Estimates for ideal, clean interfaces

Ca3SnO(110) grown on SrGa4O7(001) was studied in ML-r2SCAN+rVV10, where its work of separation (WoS) equals 2.15 J m⁻².